Machine-learning estimates, not calculations

[ML-estimated r2SCAN+rVV10] SnF3(111) covered by MgPSe3(0001): work of interfacial separation = 0.16 J/m^2
[ML-estimated r2SCAN+rVV10] Ni(111) on SrO(110) (rock salt structure) (remark: this method failed a lab check: a work of adhesion's change between two substrates): work of separation (WoS) = 1.68 J/m^2
[ML-estimated r2SCAN+rVV10] CaGeN2(110) covered by CuAl2(101) (remark: this method failed a lab check: work of separation): work of interfacial separation = 1.63 J/m^2
[ML-estimated r2SCAN+rVV10] F-43m GaAs(110) on I4/m Ba2CaWO6(101): work of interfacial separation = 0.51 J/m^2
[ML-estimated r2SCAN+rVV10] KLaTe2(10-14) covered by ZrRu(110) (remark: this method failed a lab check: work of separation): work of interfacial separation = 1.45 J/m^2
[ML-estimated r2SCAN+rVV10] I41/amd HfSiO4(110) on R-3m RbHoS2(10-14): work of interfacial separation = 0.49 J/m^2
[ML-estimated r2SCAN+rVV10] ZrC(110) covered by AgMg(110) (remark: this method has passed no lab check, and failed one on pairs that react): work of separation (WoS) = 2.49 J/m^2
[ML-estimated r2SCAN+rVV10] I4/mcm TiSb2(101) on F-43m AlAs(110) (remark: this method failed a lab check: work of separation): work of interfacial separation = 0.99 J/m^2
[ML-estimated r2SCAN+rVV10] Ta2B(101) covered by Al(111) (remark: this method has passed no lab check, and failed one on pairs that react): work of separation (WoS) = 3.69 J/m^2
[ML-estimated r2SCAN+rVV10] Te(10-10) covered by cubic ZrO2(110): work of interfacial separation = 0.52 J/m^2
[ML-estimated r2SCAN+rVV10] CaUO4(01-12) covered by LaN(100): work of interfacial separation = 1.17 J/m^2
[ML-estimated r2SCAN+rVV10] hexagonal C(0001) covered by TaNi2(001): work of interfacial separation = 0.96 J/m^2
[ML-estimated r2SCAN+rVV10] ilmenite-type CaSnO3(01-12) covered by SrSn(010) (remark: this method failed a lab check: work of separation): work of interfacial separation = 0.93 J/m^2
[ML-estimated r2SCAN+rVV10] R-3m RbLuS2(10-11) on R-3m Cs2O(10-14): work of interfacial separation = 0.4 J/m^2
[ML-estimated r2SCAN+rVV10] Y(0001) on PtCoO2(01−12) (delafossite structure) (remark: this method has passed no lab check, and failed one on pairs that react): work of separation (WoS) = 4.13 J/m^2
[ML-estimated r2SCAN+rVV10] Mo(100) covered by MnIr(110): work of interfacial separation = 4.65 J/m^2